Estimates for ideal, clean interfaces

- Fm-3m Mg2Si(110) on P-43m Cu3TaS4(110): surrogate r2SCAN+rVV10 ideal work of separation (W_sep) 1 J/m2
- P6/mmm NdGa2(0001) on F-43m ScNiSb(110): surrogate r2SCAN+rVV10 (remark: this method failed a lab check: work of separation) ideal work of separation (W_sep) 2.16 J/m2
- Al(100) [Fm-3m] with a LiPd(10-11) [P-6m2] overlayer: surrogate r2SCAN+rVV10 ideal work of separation (W_sep) 2.76 J/m2
- CuTe(001) [Pmmn] with an YB₆(110) [Pm-3m] overlayer: surrogate r2SCAN+rVV10 ideal work of separation (W_sep) 0.89 J/m2
- Pd₃Sn(111) [Pm-3m] with a Ru(0001) [P6₃/mmc] overlayer: surrogate r2SCAN+rVV10 ideal work of separation (W_sep) 3.88 J/m2
- RuAl₂(001) [Fddd] with a Tm(0001) [P6₃/mmc] overlayer: surrogate r2SCAN+rVV10 (remark: this method failed a lab check: work of separation) ideal work of separation (W_sep) 3.33 J/m2
- CrB(010) [Cmcm] with an IrSi(011) [Pnma] overlayer: surrogate r2SCAN+rVV10 ideal work of separation (W_sep) 3.91 J/m2
- GaS(0001) [P6₃/mmc] with a Rh(110) [Fm-3m] overlayer: surrogate r2SCAN+rVV10 (remark: this method failed a lab check: work of separation) ideal work of separation (W_sep) 1.26 J/m2